ML-r2SCAN+rVV10 with HSE06 band edges gives a tetragonal Pd4Se(110) contact on hexagonal MoTe2(0001) (remark: this method failed a lab check) an electron barrier of 0.50 eV.
ML-r2SCAN meta-GGA predicts that the CuAl/diamond(001) contact has an interface energy of 3.89 J/m².
ML-r2SCAN meta-GGA gives ScSnF7 (Imma) a bulk modulus of 42.5 GPa.
ML-r2SCAN meta-GGA predicts that triclinic CrAs2SO11 (P-1, #2) has a hole mass of 11.1 m_e.
ML-r2SCAN meta-GGA predicts that cubic TiAl2 intermetallic (Fd-3m, #227) has a plasma frequency of 2.22 eV.
ML-HSE06 hybrid DFT predicts that the (001) face of monoclinic MgBiSe2S (C2/m, #12) (from the bulk band edges) has an ionization potential of 5.39 eV.
ML-r2SCAN with hybrid band edges gives the GaN/amorphous NbN0.65O1.52 interface (remark: a learned potential made the glass; this method failed a lab check) an electron barrier of 0.18 eV.
ML-r2SCAN meta-GGA gives the (201) face of orthorhombic RbLiCrAlSnSe5 (P2221, #17) an ionization potential of 4.63 eV.